Estimates for ideal, clean interfaces

| Formula | Method | Remark | Result |
|---|---|---|---|
| ditantalum nitride (11-2-1) (P-31m)/copper gallium telluride (110) (I-42d) interface | ML-estimated r2SCAN+rVV10 | this method failed a lab check: work of separation | interface separation energy 1.99 J/m² |
| titanium ditelluride (0001) (P-3m1)/Ca2PI (0001) (R-3m) interface | ML-estimated r2SCAN+rVV10 | this method failed a lab check: work of separation | interface separation energy 0.14 J/m² |
| silver (111) (Fm-3m)/MgPSe3 (0001) (R-3) interface | ML-estimated r2SCAN+rVV10 | this method failed a lab check: work of separation | interface separation energy 0.58 J/m² |
| niobium arsenide (101) (I41md)/hafnium oxide (111) (Fm-3m) interface | ML-estimated r2SCAN+rVV10 | this method failed a lab check: work of separation | interface separation energy 1.26 J/m² |
| gadolinium antimonide (100) (Fm-3m)/pentaniobium trisilicide (100) (I4/mcm) interface | ML-estimated r2SCAN+rVV10 | - | interface separation energy 2.56 J/m² |
| Fd-3m HfMo2(111) on R-3m Bi2Te3(0001) | ML-estimated r2SCAN+rVV10 | this method failed a lab check: work of separation | interface separation energy 2.22 J/m² |
| Fm-3m Ba2MgWO6(111) on P-3m1 MgBr2(0001) | ML-estimated r2SCAN+rVV10 | - | interface separation energy 0.35 J/m² |
| CuZn(110) on CaWO4(112) (scheelite structure) | ML-estimated r2SCAN+rVV10 | this method failed a lab check: a work of adhesion's change between two substrates | work of interfacial separation per unit area 0.55 J/m² |
| diiridium phosphide (100) (Fm-3m)/NbRuSb (100) (F-43m) interface | ML-estimated r2SCAN+rVV10 | this method failed a lab check: work of separation | interface separation energy 4.15 J/m² |
| Ti3O (10-10) (P-31c)/silver orthosilicate (110) (P42/n) interface | ML-estimated r2SCAN+rVV10 | this method failed a lab check: work of separation | interface separation energy 3.8 J/m² |
| rhodium (110) (Fm-3m)/strontium pyroniobate (010) (Cmc21) interface | ML-estimated r2SCAN+rVV10 | this method failed a lab check: work of separation | interface separation energy 1 J/m² |
| indium monotelluride (111) (Fm-3m)/bismuth metasilicate (100) (Cmc21) interface | ML-estimated r2SCAN+rVV10 | this method failed a lab check: work of separation | interface separation energy 0.86 J/m² |